# Learned estimates of DFT results for possibly hypothetical materials (not calculations)

We ran ML-r2SCAN on Na₂SeS [P-6m2] and found that its hole mass is 1.5 m_e.
We ran ML-r2SCAN on the SiO₂/Ta₃La interface (remark: a learned potential made the glass) and found that its unrelaxed work of separation is 2.1 J/m².
We ran an ML model of a dielectric-dependent hybrid with spin–orbit coupling on Sr0.5Pb0.5HfO3/La0.5Y0.5LuO3 on KTaO3(001) (remark: this method failed a lab check) and found that its electron barrier from the first layer into the second is 2.5 eV.
We ran ML-HSE06 on a (010)-oriented BaLa₂TiO₆ surface [P2₁/c] (from the bulk band edges) and found that its ionization energy is 5.8 eV.
When Sb(0001)/V-terminated A15-structured V₃Si(001) is calculated with ML-r²SCAN+rVV10 (remark: this method failed a lab check), the work of separation is 2.0 J/m².
When HfIn₂SrO₆ [R3] (temp. 300 K) is calculated with ML-r2SCAN, the isotopically pure lattice thermal conductivity is 7 W/(m K).
We ran ML-r2SCAN on the Ru host with Ti solute at T = 500 K and found that its free energy of segregation to grain boundaries is -0.3 eV.
We ran an ML model of a learned potential on amorphous Si₀.₅₂Mg₀.₂₈Al₀.₂O₁.₆₂ and found that its density is 2.5 g/cm³.
When the MgTe(10-10)/Ag₂SO₄(001) interface is calculated with ML-r²SCAN+rVV10 (remark: this method failed a lab check), the work of separation is 1.0 J/m².
We ran ML-r²SCAN+rVV10 with HSE06 band edges on a PtAs₂(110)/AgAlO₂(11-20) heterostructure and found that its valence offset (film less substrate) is 1.4 eV.
When the (20-1) surface of Y3Al4Ga7 [C2/m] is calculated with ML-r²SCAN+rVV10, the work function is 4.1 eV.
When 6H-SiC(000-1) with a Ti₃Ir overlayer is calculated with ML-r²SCAN with HSE06 band edges (remark: this method failed a lab check), the electron barrier is 0.8 eV.